Q: What does ML-r2SCAN give for tantalum silicon aluminum oxynitride glass (Ta<sub>0.55</sub>Si<sub>0.29</sub>Al<sub>0.16</sub>O<sub>1.707</sub>N<sub>0.325</sub>) (remark: a learned potential made the glass)?
A: The estimated E<sub>g</sub> including tail states is 2.89 eV.